Estimates from a network trained on simulations for known or invented materials (not calculations):

With ML-HSE06 with spin–orbit coupling, we obtain for ZnS0.25Se0.75/Zn0.4375Cd0.3125Mg0.25S0.1875Se0.8125 on Zn0.625Cd0.375Se(001) (remark: this method failed a lab check) an electron barrier from ZnS0.25Se0.75 into Zn0.4375Cd0.3125Mg0.25S0.1875Se0.8125 of -0.18 eV.